Estimated by a model fitted to DFT

Q: What does estimated r2SCAN+rVV10 give for the TaB(001) [Cmcm]/DyH2(111) [Fm-3m] interface?
A: The ideal work of separation is 2.68 J/m^2.

Task: estimate the estimated r2SCAN+rVV10 result for Pmmn Cu3Sn(001) on Fm-3m MgO(100) (remark: this method failed a lab check: work of separation).
Answer: ideal work of separation 0.51 J/m^2

Q: What does estimated r2SCAN+rVV10 give for the Zr5Al3C(0001) [P6_3/mcm]/ZnSe(111)B [F-43m] interface (remark: this method failed a lab check: work of separation)?
A: The ideal work of separation is 2.13 J/m^2.

Task: estimate the estimated r2SCAN+rVV10 result for the FeAs2(001) [Pnnm]/MgMoN2(0001) [P6_3/mmc] interface.
Answer: ideal work of separation 1.81 J/m^2

Task: estimate the estimated r2SCAN+rVV10 result for the CaCrO4(100) [I4_1/amd]/Ag2GeS3(100) [Cmc2_1] interface.
Answer: ideal work of separation 0.29 J/m^2

Q: What does estimated r2SCAN+rVV10 give for the Ir(111) [Fm-3m]/Nb3Sn(111) [Pm-3n] interface?
A: The ideal work of separation is 5.23 J/m^2.

Task: estimate the estimated r2SCAN+rVV10 result for the SrNbO3(101) [Pnma]/PbTiO3(100) [P4mm] interface (remark: this method failed a lab check: work of separation).
Answer: ideal work of separation 3.13 J/m^2

Task: estimate the estimated r2SCAN+rVV10 result for the VTc(110) [Pm-3m]/As(0001) [R-3m] interface.
Answer: ideal work of separation 1.97 J/m^2

Q: What does estimated r2SCAN+rVV10 give for the Cr5B3(112) [I4/mcm]/As(0001) [R-3m] interface?
A: The ideal work of separation is 2.66 J/m^2.

Task: estimate the estimated r2SCAN+rVV10 result for the CrB(111) [Cmcm]/Ba2ZnAs2(010) [Ibam] interface (remark: this method failed a lab check: work of separation).
Answer: ideal work of separation 1.08 J/m^2

Task: estimate the estimated r2SCAN+rVV10 result for the Pb(001)/YB-terminated YB2(11−21) (aluminium diboride structure) interface (remark: this method has passed no lab check, and failed one on pairs that react).
Answer: ideal work of separation 1.3 J/m^2

Task: estimate the estimated r2SCAN+rVV10 result for the CaHI(001) [P4/nmm]/InP(100) [F-43m] interface.
Answer: ideal work of separation 0.34 J/m^2

Q: What does estimated r2SCAN+rVV10 give for the Au(100) [Fm-3m]/Rh(111) [Fm-3m] interface?
A: The ideal work of separation is 3.18 J/m^2.

Task: estimate the estimated r2SCAN+rVV10 result for Pm-3m CuAu3(111) on P63mc ZnO(0001)A (remark: this method failed a lab check: work of separation).
Answer: ideal work of separation 1.49 J/m^2

Task: estimate the estimated r2SCAN+rVV10 result for the Ta(110) [Im-3m]/Sr2ZnN2(001) [I4/mmm] interface (remark: this method failed a lab check: work of separation).
Answer: ideal work of separation 1.99 J/m^2

Task: estimate the estimated r2SCAN+rVV10 result for the W(110) [Im-3m]/Ta2Si(211) [I4/mcm] interface.
Answer: ideal work of separation 5.59 J/m^2

Q: What does estimated r2SCAN+rVV10 give for I4/mmm Sr4As2O(101) on I4/mmm RbAgO(110)?
A: The ideal work of separation is 0.61 J/m^2.

Q: What does estimated r2SCAN+rVV10 give for the HgIn(10-14) [R-3m]/ThTe(110) [Pm-3m] interface?
A: The ideal work of separation is 1.39 J/m^2.

Q: What does estimated r2SCAN+rVV10 give for P42/mnm TaO2(101) on Pnma GdScO3(110) (remark: this method failed a lab check: work of separation)?
A: The ideal work of separation is 2.58 J/m^2.

Q: What does estimated r2SCAN+rVV10 give for P3121 BaZnO2(01-12) on I-42d CdGeAs2(101)?
A: The ideal work of separation is 0.78 J/m^2.

Task: estimate the estimated r2SCAN+rVV10 result for the GeSe(100) [Pnma]/Sr3As4(010) [Fdd2] interface.
Answer: ideal work of separation 0.51 J/m^2

Q: What does estimated r2SCAN+rVV10 give for Fm-3m LaH2(111) on P63/mmc GaS(0001) (remark: this method failed a lab check: work of separation)?
A: The ideal work of separation is 0.73 J/m^2.

Q: What does estimated r2SCAN+rVV10 give for the Si(111) [Fd-3m]/CuScS2(11-20) [P3m1] interface?
A: The ideal work of separation is 1.51 J/m^2.

Task: estimate the estimated r2SCAN+rVV10 result for the Ge3N4(10-10) [P31c]/CaHCl(001) [P4/nmm] interface.
Answer: ideal work of separation 0.34 J/m^2